ordered RbSe0.25S0.75 in Cmmm by ML-r²SCAN+rVV10 -> E_f -1.06 eV per atom
ordered YAs0.5P0.5Au in I4/mmm by ML-r²SCAN+rVV10 -> E_f -1.07 eV per atom